| Formula | Space group | System | Functional | Defect formation energy [eV] |
|---|---|---|---|---|
| titanium tin oxide (TiSn3O8) | P2 | V_O× center, O-rich limit | ML-DFT-r2SCAN | 4.14 |
| erbium copper titanium sulfide (ErCuTiS4) | P4122 | V_S× center, S-rich limit | ML-DFT-r2SCAN | 2.63 |